All values below are estimates from a machine-learned model of what the named method would give, not calculations or measurements. Some random noise has been added.

Applied to the Sb(0001)/Nb-ended NbB2(0001) (aluminium diboride structure) interface after the addition of H at a dose of 5.5e14 cm^-2 (remark: this method has passed no lab check, and failed one on pairs that react), ML-r2SCAN+rVV10 gives the work of separation as 1.3 J/m2.
For a substitutional Sb atom in the interfacial region of TaSi2/Ge(111) (remark: an idealized interface), ML-r2SCAN gives the interface segregation energy (lowest-energy interface site minus semiconductor bulk site) as -1.10 eV.
The ML-r2SCAN+rVV10 number for the relaxed separation work of the interface between In(101) and VB(111) (CrB structure) containing 8.0 atoms/nm² of B (remark: this method has passed no lab check, and failed one on pairs that react) is 1.8 J/m2.
Applied to interstitial Nb at the interface between W5Si3 and Si(111) (remark: an idealized interface), ML-r2SCAN gives the solute segregation energy (energy with the dopant at its preferred interface site less that with it in the semiconductor) as -2.3 eV.
As for the W_i defect directly beside Se on the Ge sublattice in SiGe (F-43m), the neutral-state binding energy with ML-HSE06 comes out at 0.5 eV.
